compound, symmetry, method, result
SrZnSbH, P3m1, ML-r2SCAN meta-GGA, c-axis electron effective mass 0.86 m0
K4PbS4, P-421c, ML-r2SCAN meta-GGA, cohesive energy 3.08 eV per atom
Zr3BeN, Pm-3m, ML-r2SCAN meta-GGA, fraction of incident sunlight absorbed by an opaque specimen 46.4 %
SrAu2Zn4Ge, P4/nmm, ML-r2SCAN meta-GGA, C_abs/V of a small sphere in water (700–1350 nm) 4.85 μm²/μm³